# A fitted model's guesses for materials that may not exist (not simulated directly)

Sn2Cr4Tb2B12C in Immm, #71 was studied in ML-DFT (r2SCAN), where its free-carrier plasma frequency equals 2.19 eV.
Within ML-DFT (r2SCAN), Bi2Cu3AlSc6Sb in Amm2, #38 is found to have a free-carrier plasma frequency of 2.26 eV.
PdIn3AlLa4 in R-3, #148 was studied in ML-DFT (r2SCAN), where its free-carrier plasma frequency equals 1.93 eV.
Within ML-DFT (r2SCAN), Ni2LaSi3 in P2/c, #13 is found to have a free-carrier plasma frequency of 3.57 eV.